Estimates, from a fitted model

# ML-estimated electron affinity [electron volts]; ML-estimated bulk modulus K [GPa]; ML-estimated band gap [eV]
Te0.9Se0.1 = 4.7, 20.3, 0.47
CoB2H2IN3 = 3.5, 36.3, 3.01
KBeAs = 1.7, 38.1, 1.64
EuCdI2Br2 = 3.6, 20.1, 2.99
Br13RbTc3 = 4.7, 12.1, 1.51
Ba11Ga4Se17 = 2.5, 36.6, 2.45
CH6NGeBr3 = 3.3, 10.8, 2.85
K2Te0.7O0.3 = 0.8, 17.8, 2.06